| Formula | Space group | System | Method | Remark | Result |
|---|---|---|---|---|---|
| rhombohedral gallium fluoride (10-14)/tetragonal tristrontium silicate (100) interface | - | - | ML-r2SCAN+rVV10 with HSE06 band edges | - | valence band offset of GaF3 with respect to Sr3SiO5 -5.2 eV |
| Ce3P2Mg | Immm | - | ML-DFT-r2SCAN | - | estimated E_gap 0.0 eV |
| Er3Sc3Ga5Fe5O24 | P-3m1 | - | ML-r2SCANh | 4f levels left out | estimated E_gap 2.9 eV |
| Ru3Sr4O10 | Fdd2 | neutral oxygen monovacancy, O-rich | ML-DFT-r2SCAN | - | energy of formation 3.5 eV |
| a-AlSiScOx (Al:Si:Sc = 65:28:7) | - | - | ML-DFT-HSE06 | a learned potential made the glass | estimated bandgap with tail states 5.6 eV |
| lead (111) on top of cobalt monosilicide (110) | - | - | ML-r2SCAN+rVV10 | this method failed a lab check | ideal work of separation 1.3 J/m2 |
| In0.125Al0.8125Ga0.0625N/InAlN (In fraction 0.0625) interface on GaN(10−10) | - | - | ML-HSE06 with spin–orbit coupling | this method failed a lab check | conduction band offset of In0.0625Al0.9375N with respect to In0.125Al0.8125Ga0.0625N 0.4 eV |
| a-Ge–As–Se (14 at.% Ge, 44 at.% As and 42 at.% Se) | - | - | ML-r2SCAN+rVV10 | a learned potential made the glass | mass density (ρ) 4.5 g cm⁻³ |
| Tc3Al | Pm-3n | (100) surface | ML-DFT-PBEsol | - | surface energy σ 2.6 J/m2 |
| CMgO3 | R-3 | C_i migration, ion charge: 2, path: the easiest | ML-HSE06 on a learned potential's paths | - | barrier height for migration 0.9 eV |
| Al3LaO6 | C2/m | - | ML-DFT-r2SCAN | - | mean κ_lat at 300 K with no phonon–isotope scattering (r2SCAN phonon BTE) 12 W m⁻¹ K⁻¹ |
| Ag3In deposited on zirconia | - | - | ML-DFT-r2SCAN | a learned potential made the glass | work per unit area to separate the interface without relaxation 0.5 J/m2 |